Estimated by a model fitted to DFT

Within estimated r2SCAN+rVV10, Ni(001) on Al-terminated AlB2(0001) (aluminium diboride type) (remark: this method has passed no lab check, and failed one on pairs that react) is found to have a work of separation of 5.2 J/m².
Within estimated r2SCAN+rVV10, the Ti2O(01-11)/InPO4(011) interface (remark: this method failed a lab check: work of separation) is found to have a work of separation of 2.6 J/m².
Within estimated r2SCAN+rVV10, R-3m Ti8C5(01-12) on Fd-3m ZnGa2O4(110) (remark: this method failed a lab check: work of separation) is found to have a work of separation of 2.5 J/m².
Within estimated r2SCAN+rVV10, the Hf(10-10)/Rb2ZnCl4(011) interface (remark: this method failed a lab check: work of separation) is found to have a work of separation of 0.9 J/m².
Ce(111) on TaB(101) (CrB type) was studied in estimated r2SCAN+rVV10 (remark: this method has passed no lab check, and failed one on pairs that react), where its work of separation equals 3.5 J/m².
Within estimated r2SCAN+rVV10, the NaBr(110)/Sr3GeO(100) interface is found to have a work of separation of 0.5 J/m².
Within estimated r2SCAN+rVV10, I-4 ZnIn2Te4(100) on I-42d AgInS2(101) is found to have a work of separation of 0.5 J/m².
Within estimated r2SCAN+rVV10, the PdTe(10-10)/BeO(10-10) interface (remark: this method failed a lab check: work of separation) is found to have a work of separation of 0.3 J/m².
Within estimated r2SCAN+rVV10, R-3m MoB2(10-14) on P2/c ScNbO4(11-1) (remark: this method failed a lab check: work of separation) is found to have a work of separation of 1.5 J/m².
the SrNbO3(101)/BiOCl(001) interface was studied in estimated r2SCAN+rVV10 (remark: this method failed a lab check: work of separation), where its work of separation equals 1.2 J/m².
I4/mcm Ta2Ni(211) on I41md NbAs(103) was studied in estimated r2SCAN+rVV10, where its work of separation equals 3.7 J/m².
the LaPb3(100)/Sr(10-10) interface was studied in estimated r2SCAN+rVV10, where its work of separation equals 1.4 J/m².
Cmcm Zr3AlN(021) on I41/a CaWO4(001) was studied in estimated r2SCAN+rVV10 (remark: this method failed a lab check: work of separation), where its work of separation equals 1.7 J/m².
I4/mmm WSi2(101) on Pm-3m ScAl3(100) was studied in estimated r2SCAN+rVV10, where its work of separation equals 2.8 J/m².
Within estimated r2SCAN+rVV10, the hexagonal CdS(11-20)/Xe(100) interface is found to have a work of separation of 0.2 J/m².
Rh(001) on BaO(001) (rock salt type) was studied in estimated r2SCAN+rVV10 (remark: this method failed a lab check: a work of adhesion's change between two substrates), where its work of separation equals 1.3 J/m².
I-4 Zr3Te(110) on P-4m2 InGaP2(112) [zincblende (110)] was studied in estimated r2SCAN+rVV10 (remark: this method failed a lab check: work of separation), where its work of separation equals 3.5 J/m².
Within estimated r2SCAN+rVV10, the Mo(100)/ZrSiS(001) interface is found to have a work of separation of 2.5 J/m².
Within estimated r2SCAN+rVV10, the InTe(110)/CoSi(110) interface is found to have a work of separation of 1.4 J/m².
Fm-3m ZrB12(100) on Pm-3m NdZn(100) was studied in estimated r2SCAN+rVV10, where its work of separation equals 3.8 J/m².
the LaSn3(100)/ThSe(100) interface was studied in estimated r2SCAN+rVV10, where its work of separation equals 1.5 J/m².
Within estimated r2SCAN+rVV10, the cubic GeTe(110)/SnF3(111) interface is found to have a work of separation of 0.2 J/m².
Pm-3m TbHg(110) on F-43m TaRuSb(110) was studied in estimated r2SCAN+rVV10 (remark: this method failed a lab check: work of separation), where its work of separation equals 2.6 J/m².
Pm-3m FeCo(110) on R3m Sb2TeSe2(0001) was studied in estimated r2SCAN+rVV10 (remark: this method failed a lab check: work of separation), where its work of separation equals 1.4 J/m².